Properties predicted by machine learning for possibly hypothetical materials (not simulated directly)

ML-r2SCAN+rVV10 run on F-43m GaAs(110) on I-42m Cu2ZnGeS4(103), fit 3 (remark: this method failed a lab check) finished: W_sep = 0.93 J/m²